Machine-learning estimates, not calculations

[ML-HSE06] wurtzite GaN (P63mc), Ba on Ga's site next to Ge on Ga's site (remark: shallow levels aren't counted): (0/+1) donor level above the valence band = 0.71 eV
[estimated HSE06] zircon-type HfSiO₄, pair made of yttrium at the hafnium position and the sodium interstitial (Y_Hf–Naᵢ) (remark: shallow levels aren't counted): (0/+1) donor level above the valence band = 0.03 eV
[ML-estimated HSE06] β-Ga₂O₃ (No. 12), pair made of sulfur at the oxygen position and strontium at the gallium position (SO–SrGa) (remark: shallow levels aren't counted): (+1/+3) transition level above the valence band = 1.69 eV
[estimated HSE06] 4H-SiC, pair made of potassium at the carbon position and the oxygen interstitial (K_C–Oᵢ) (remark: shallow levels aren't counted): (+2/+3) triple donor level above the valence band = 0.64 eV
[ML-estimated HSE06] low quartz (SiO₂), pair made of tin at the silicon position and tin at the silicon position (SnSi–SnSi) (remark: shallow levels aren't counted): (−1/0) acceptor level above the valence band = 5.94 eV
[ML-predicted HSE06] polar orthorhombic HfO₂ (No. 29), pair made of iron at the hafnium position and titanium at the hafnium position (FeHf–TiHf) (remark: shallow levels aren't counted): (−4/−3) transition level above the valence band = 5.51 eV
[estimated HSE06] InP, pair made of oxygen at the phosphorus position and the cobalt interstitial (O_P–Coᵢ) (remark: shallow levels aren't counted): (+1/+2) double donor level above the valence band = 0.7 eV
[ML-predicted HSE06] diamond cubic Si (Fd-3m), P on Si's site next to Pd on Si's site (remark: shallow levels aren't counted): (0/+1) donor level above the valence band = 0.55 eV
[ML-estimated HSE06] C (No. 227), pair made of the oxygen interstitial and the vanadium interstitial (remark: shallow levels aren't counted): (0/+1) donor level above the valence band = 2.58 eV